Estimates from a network trained on simulations for real and hypothetical materials

* Tm3LaSe3S3 [I2_13, cubic], La-site In: an ML model of the study of a defect (r2SCAN+rVV10, against HSE06's band edges, with one trapped carrier's self-interaction removed) (remark: further charges may be stable) mid-gap defect formation energy in the most favourable chemical-potential limit 0.91 eV
* Sr3B2S6 [C2/c, monoclinic], B-site Be, in the growth that favours it most: ML-r2SCAN with HSE06 band edges (remark: further charges may be stable) formation energy with the Fermi level at midgap 0.34 eV
* PbSr3S4 [R-3m, rhombohedral], S-site Al, in the growth that favours it most: ML-r2SCAN with HSE06 band edges (remark: further charges may be stable) formation energy with the Fermi level at midgap 4.07 eV
* SiGeSe2O2 [C222, orthorhombic], Si-site Mn, in the growth that favours it most: ML-r2SCAN+rVV10 with HSE06 band edges (remark: further charges may be stable) formation energy with the Fermi level at midgap 1.68 eV